Estimated by a model fitted to DFT

- zinc-blende CdTe, nearest-neighbor pair of a H interstitial and interstitial Be: ML-HSE06 (remark: shallow levels aren't counted) transition level below conduction band (+3/+1) 1.2 eV
- zinc-blende SiGe, complex of one Fe atom in an interstitial position and an interstitial Si atom at nearest-neighbour separation, an ordered alloy: ML-predicted HSE06 binding energy in the neutral charge state 0.76 eV
- wurtzite AlN, Si-on-Al substitution in the first coordination shell of Cl at an interstitial site: estimated HSE06 (remark: shallow levels aren't counted) thermodynamic charge transition level (+2/+1) from the valence band 2.42 eV
- wurtzite ZnO, oxygen-site vacancy complexed with a vanadium interstitial: ML-HSE binding energy for V_{O}^{2+} + vanadium_{i}^{3+} ⇌ (V_{O}–vanadium_{i})^{5+} (isolated defects minus complex) -2.03 eV
- monoclinic HfO2 (P21/c), W on the Hf site next to W substituting for Hf: surrogate HSE06 (remark: shallow levels aren't counted) 0/-1 level, VBM-referenced 4.79 eV
- LiTaO3 (R3c), Si on O moving with a neighbouring V_O in charge state 0, rhombohedral: estimated HSE06 migration barrier 2.97 eV
- sapphire (Al2O3), Zn substituting for Al adjacent to one Na atom in an interstitial position: ML-estimated HSE06 binding energy of the pair in charge state +2 -0.04 eV
- β-Ga2O3, Ge on Ga's site next to interstitial Mn: surrogate HSE06 complex binding energy, Ge_Ga(+1) + Mn_i(0) → Ge_Ga–Mn_i(+1) 0 eV
- α-quartz SiO2, Ga_Si substitutional defect and a single Fe interstitial on neighbouring sites: ML-estimated HSE06 (remark: shallow levels aren't counted) transition level below conduction band (0/-1) 2.21 eV
- C (Fd-3m), O_C-V_C pair carrying total charge 0, diamond-cubic: ML-r2SCAN activation energy for migration 6.55 eV
- BN (F-43m), Br on interstitial sites carrying total charge +1, zinc-blende: estimated r2SCAN energy barrier for diffusion (excluding formation) 2.82 eV
- β-Si3N4 (P63/m), Y_Si substitution beside Ag substituting for Si: estimated HSE06 (remark: shallow levels aren't counted) (+1/0) level measured from the valence band maximum 0.34 eV